Machine-learning estimates, not calculations

monoclinic ZrO2, Ba_Zr substitution next to Ge replacing a Zr atom / estimated HSE06 (remark: shallow levels aren't counted) / +1/0 charge-state transition energy above the VBM 0.65 eV
monoclinic HfO2 [P21/c], B replacing a Hf atom next to an extra, interstitial H atom / ML-HSE06 (remark: shallow levels aren't counted) / E(+1/0) − E_VBM 0.64 eV